ML estimates for materials that may not exist (not calculations)

According to ML-DFT (r2SCAN), Mn2Ru5 in No. 15 has an elastic shear modulus of 122 GPa.
At the ML-DFT (r2SCAN) level, the (010) surface of BaPdIn3 in Cmcm shows an E_vac − E_F of 3.5 eV.
At the ML model of a dielectric-dependent hybrid + spin-orbit coupling level, the interface of BiScO3 with BaSnO3, coherently strained to (001)-oriented PbZr0.25Sn0.75O3 (remark: this method failed a lab check) shows a band offset VBM(BiScO3) − VBM(BaSnO3) of 1.2 eV.
At the ML-r2SCAN+rVV10 level, a stack of two TiO2 monolayers (remark: this method failed a lab check) shows a separation energy per unit area of 0.38 J/m².
According to ML-r2SCAN with hybrid band edges, the interface between Ta0.6Y0.4O2.1 and SiGe3 (remark: a learned potential made the glass; this method failed a lab check) has an electron tunneling barrier of 1.7 eV.
According to ML-HSE06 + spin-orbit coupling, the interface of AlGaAs (Al fraction 0.3125) with InP, coherently strained to (001)-oriented GaAs (remark: this method failed a lab check) has a band offset VBM(Al0.3125Ga0.6875As) − VBM(InP) of 0.1 eV.
According to ML-r2SCAN+D4, Ca2(Si2H10N2)(SO4)4 in No. 2 has a predicted E_gap of 6.5 eV.
At the ML-hybrid DFT (HSE06) level, LaSc4As5 in No. 71 shows a predicted E_gap of 0.0 eV.
At the ML-r2SCAN+U level, Co2Fe3Ti(SbNa4)6 in No. 146 shows an effective mass (holes) of 6 m0.
At the ML-DFT (r2SCAN) level, the (210) face of WTiTc2 in No. 225 shows a surface formation energy of 3.5 J/m².
At the ML-r2SCAN+U level, the (011) surface of YNbO4 in P-1 shows a VBM depth below vacuum of 6.9 eV.
According to ML-DFT (r2SCAN), Fr8Mn3Ga3Rh5O22 in Cm has an effective mass of electrons of 11 m0.
According to ML-r2SCAN+rVV10 with HSE06 band edges, Ni(111) on YOF(0001) (rhombohedral oxyfluoride structure) has an E_c − E_F at the interface of 3.1 eV.
At the ML-DFT (r2SCAN) level, a-SiO2/(Na,W)O_x/a-HfO2 (Na:W = 75:25 in the interlayer) (remark: a learned potential made the glass; this method failed a lab check; the HfO2 is largely crystalline) shows a threshold-voltage change (ΔV_TH) of -1.35 V.
According to ML-r2SCAN+rVV10, amorphous C54Si16H20N10 at 2.744 g/cm³ (remark: a learned potential made the glass) has a Young's modulus E of 293 GPa.
According to ML-DFT (r2SCAN), Dy3Sc2In3Au4 in No. 1 has an intraband plasma frequency of 2.6 eV.